Estimates, from a fitted model

Columns: ML-estimated band gap [eV]; ML-estimated thermal conductivity [W/(m K)]; ML-estimated formation enthalpy [eV/atom]
Na2Al2Sn0.96Ge0.04Te6 = 1.29, 0.68, -0.63
Mg0.95Mn0.05Cl2 = 6.23, 3.48, -2.2
Mn0.16TePb0.84 = 0.45, 1.03, -0.37
Be2Mn3Nd6SeS13 = 1.96, 1.26, -1.9
Yb0.99La0.01InS3 [P63cm] = 1.83, 1.69, -1.5
Cd0.03In0.97Te0.07P0.93 = 1.32, 11.5, -0.34
Te0.07PbSe0.93 = 0.19, 1.36, -0.49
Mn2GeSe2S2 = 1.96, 1.73, -0.71
CuHgSF = 2.08, 0.97, -0.8
NbDy2SmO7 [Cmcm] = 3.87, 0.92, -3.6
Ca2.85Sn2Pb0.15O5F4 = 4.87, 2.56, -3.0
Sc0.01In0.99Br = 2.05, 0.58, -0.73
InMnKTe3 = 1.46, 0.87, -0.69
PtCu0.99Co0.01SF [P4/nmm] = 1.18, 2.85, -0.79
Sr2As3Pb3ClO12 = 3.76, 1.09, -1.9
Bi3Ag3Li2Se2O13 = 2.70, 0.79, -1.1
ZrBiLiS4 [Imma] = 1.45, 0.97, -1.2
BBrO = 6.35, 4.61, -1.7
Tl3.25Na0.75Te3 = 0.45, 2.81, -0.35
fluorine = 6.13, 2.33, -0.22
FePb0.3Sn0.7P2O8 [C2/m] = 2.47, 3.13, -2.2
AlRb3Sb2S6 = 2.35, 0.64, -1.0
Zn0.32Mn0.68Ga2Se4 = 2.46, 2.01, -0.80
InGa0.6Al0.4Sb2 = 0.64, 4.15, -0.19